Output of a DFT surrogate:

Formula  Space group  Theory  Remark  Result
(001)-oriented monoclinic La$_2$Zn$_8$PdAu surface  P2$_1$/m  ML-DFT-r2SCAN  -  surface formation energy 1.10 J/m^2
a-SiO$_2$/a-HfO$_2$ heterostructure with a ternary oxide interlayer of 50 cation% Pa and 50 cation% W at a cation sheet density of 3.6×10¹⁴ cm⁻²  -  ML-DFT-r2SCAN  a learned potential made the glass; this method failed a lab check; the HfO2 is largely crystalline  change in threshold voltage -0.236 V
Al3Ru on amorphous SiO2  -  ML-DFT-r2SCAN  a learned potential made the glass; this method failed a lab check  effective gate work function φ$_m$,eff 3.92 eV
HfO$_2$ with an InTc metal gate, with 7 O/nm² at the interface  -  ML-DFT-r2SCAN  a learned potential made the glass; this method failed a lab check  effective gate work function φ$_m$,eff 4.73 eV